formula; symmetry; theory; refractive index at 589 nm
NdBi2O4Br; P4/mmm; ML-r²SCAN shifted to the HSE06 gap; 2.40
monoclinic BaSr3Be2FeN5; C2/m; ML-r²SCAN shifted to the HSE06 gap; 2.62